Estimated by a model fitted to DFT

* beryllium (0001) coating on vanadium monoboride (101) (CrB structure): surrogate r2SCAN+rVV10 (remark: this method has passed no lab check, and failed one on pairs that react) work of separation 3.64 J/m²
* Fm-3m PbS(111) on I-42m Ag2BaGeS4(110): surrogate r2SCAN+rVV10 work of separation 0.72 J/m²
* platinum (001) coating on niobium monoboride (111) (CrB structure): surrogate r2SCAN+rVV10 (remark: this method has passed no lab check, and failed one on pairs that react) work of separation 5.5 J/m²
* lutetium (0001) (P63/mmc) on a lead iodide (0001) (P63mc) substrate: surrogate r2SCAN+rVV10 (remark: this method failed a lab check: work of separation) work of separation 1.22 J/m²
* I4/mmm TiGa3(101) on P21/c HfO2(11-1): surrogate r2SCAN+rVV10 (remark: this method failed a lab check: work of separation) work of separation 1.12 J/m²
* silver (110) (Fm-3m) on a cadmium tin arsenide (110) (I-42d) substrate: surrogate r2SCAN+rVV10 (remark: this method failed a lab check: work of separation) work of separation 1.19 J/m²
* TiGa3 (001) (I4/mmm) on a trinickel diselenide (10-11) (R32) substrate: surrogate r2SCAN+rVV10 work of separation 1.97 J/m²
* strontium (10-10) (P63/mmc) on a MnIr (110) (P4/mmm) substrate: surrogate r2SCAN+rVV10 work of separation 2.4 J/m²
* copper zinc germanium selenide (001) (I-42m) on a NaHoS2 (10-14) (R-3m) substrate: surrogate r2SCAN+rVV10 work of separation 0.72 J/m²
* sodium (111) (Im-3m) on a Ru5Si3 (100) (Pbam) substrate: surrogate r2SCAN+rVV10 work of separation 1.68 J/m²
* tetrairon nitride (100) (Pm-3m) on a Zr3Si (100) (P42/n) substrate: surrogate r2SCAN+rVV10 work of separation 3.74 J/m²
* cadmium sulfide (11-20) (P63mc) on a lead selenide (100) (Fm-3m) substrate: surrogate r2SCAN+rVV10 work of separation 0.38 J/m²
* Pm-3m Fe4N(110) on P6/mmm YSi2(10-10): surrogate r2SCAN+rVV10 work of separation 3.27 J/m²
* platinum (001) coating on dititanium nitride (111) (anti-rutile structure): surrogate r2SCAN+rVV10 (remark: this method has passed no lab check, and failed one on pairs that react) work of separation 4.55 J/m²
* P213 PdGa(110) on P21/c Ba3As14(010): surrogate r2SCAN+rVV10 (remark: this method failed a lab check: work of separation) work of separation 1.14 J/m²
* dihafnium sulfide (10-12) (P63/mmc) on a ruthenium monosilicide (100) (P213) substrate: surrogate r2SCAN+rVV10 (remark: this method failed a lab check: work of separation) work of separation 4.12 J/m²